Properties predicted by machine learning for known or invented materials (not simulated directly)

We ran ML-DFT-r2SCAN on Li2CaMg(PO4)2 [P1] and found that its V/N is 10.6 A^3/atom.